Surrogate-model predictions

4H-SiC (P63mc), O on C's site next to interstitial Fe; ML-predicted hybrid DFT (HSE06) (remark: shallow levels aren't counted); trap depth E_c − E_t (0/+1) 0.98 eV
monoclinic hafnium oxide (P2_1/c, #14), zirconium atom occupying a hafnium lattice site neighboring a lithium atom occupying a hafnium lattice site (Zr_Hf–Li_Hf); ML-estimated hybrid DFT (HSE06) (remark: shallow levels aren't counted); trap depth E_c − E_t (-3/-1) 3.96 eV